{"compound": "In9Ga5Cu6Pd10", "space_group": "P1", "method": "ML-r2SCAN meta-GGA", "E_f [eV atom⁻¹]": -0.37}
{"compound": "Ce2SmH14Os4", "space_group": "P-42c, no. 112", "method": "ML-r2SCAN meta-GGA", "E_f [eV atom⁻¹]": -0.44}
{"compound": "Cd3Mg3Ge2Se4F12", "space_group": "P-1, no. 2", "method": "ML-r²SCAN+rVV10", "E_f [eV atom⁻¹]": -2.48}
{"compound": "SnHgLa3S7", "space_group": "P6_3, no. 173", "method": "ML-r2SCAN meta-GGA", "E_f [eV atom⁻¹]": -1.67}